Calculated results with some random noise added

According to approximate DFT-HSE06, diffusion of oxygen-site nitrogen via oxygen vacancies in gallium(III) oxide [C2/m, #12] (β-phase, 1+ charge state) has a migration energy (E$_{m}$) parallel to [0 1 0] of 2.61 eV.
At the approximate DFT-HSE06 level, beryllium hopping between interstitial positions in indium(III) oxide [Ia-3, #206] (bixbyite, 2+ charge state) shows a 3D migration barrier of 1.93 eV.
According to approximate DFT-r2SCAN, nitrogen hopping between interstitial positions in zirconium dioxide [P2$_{1}$/c, #14] (monoclinic, 3- charge state) (remark: The r2SCAN search in 96 sites also met a path whose top is at only about 1.2 eV) has a migration energy in the (1 0 0) plane of 1.98 eV.
At the approximate DFT-HSE06 level, diffusion of zinc-site sodium via zinc vacancies in zinc oxide [P6$_{3}$mc, #186] (wurtzite, 3- charge state) (remark: The guest and the vacancy have formal charges of one sign, so they may repel, and be kept together only by the definition) shows a migration energy in the (0 0 1) plane of 1.14 eV.
At the approximate DFT-r2SCAN level, nitrogen hopping between interstitial positions in aluminum oxide [R-3c, #167] (corundum, 3- charge state) shows a 3D migration barrier of 2.78 eV.